Estimates for ideal, clean interfaces

Nb3Pt (110) on top of Na2S5 (001) was studied in ML-predicted r2SCAN+rVV10 (remark: this method failed a lab check: work of separation), where its interfacial work of separation equals 3.6 J m⁻².

Within ML-predicted r2SCAN+rVV10, NiAl (110) on top of Sr2Nb2O7 (010) (remark: this method failed a lab check: work of separation) is found to have an interfacial work of separation of 1.2 J m⁻².

Within ML-predicted r2SCAN+rVV10, Pm-3m PdCu3(111) on Fm-3m Au(111) is found to have an interfacial work of separation of 2.8 J m⁻².

Cr3C2 (001) on top of CaF2 (111) was studied in ML-predicted r2SCAN+rVV10 (remark: this method failed a lab check: work of separation), where its interfacial work of separation equals 0.6 J m⁻².

ThRh3 (110) on top of hexagonal YSi2 (10-10) was studied in ML-predicted r2SCAN+rVV10, where its interfacial work of separation equals 4.6 J m⁻².

Ta(110) on In2O3(01−12) (corundum structure) was studied in ML-predicted r2SCAN+rVV10 (remark: this method failed a lab check: a work of adhesion's change between two substrates), where its interfacial work of separation equals 3.7 J m⁻².

Ni3N (0001) on top of PbTi3O7 (001) was studied in ML-predicted r2SCAN+rVV10 (remark: this method failed a lab check: work of separation), where its interfacial work of separation equals 1.7 J m⁻².

Cu3Al (100) on top of ThIr5 (11-21) was studied in ML-predicted r2SCAN+rVV10, where its interfacial work of separation equals 4.1 J m⁻².

Within ML-predicted r2SCAN+rVV10, NiSb (10-11) on top of KF (100) (remark: this method failed a lab check: work of separation) is found to have an interfacial work of separation of 0.6 J m⁻².

NiSi2 (110) on top of TmIn3 (110) was studied in ML-predicted r2SCAN+rVV10, where its interfacial work of separation equals 1.9 J m⁻².

TiGe2 (111) on top of TbZn (110) was studied in ML-predicted r2SCAN+rVV10, where its interfacial work of separation equals 2.2 J m⁻².

Within ML-predicted r2SCAN+rVV10, Cmcm Nb2B3(010) on P63/mmc Dy(10-11) is found to have an interfacial work of separation of 3.2 J m⁻².